| compound | theory | remark | mass density [g/cc] |
|---|---|---|---|
| amorphous Si88Zr12 oxynitride with 77% N | ML-r2SCAN+rVV10 | a learned potential made the glass | 3.3 |
| glassy (ZrO$_{2}$)$_{0.529}$(Al$_{2}$O$_{3}$)$_{0.176}$(HfO$_{2}$)$_{0.294}$ | ML-r2SCAN+rVV10 | a learned potential made the glass | 6.0 |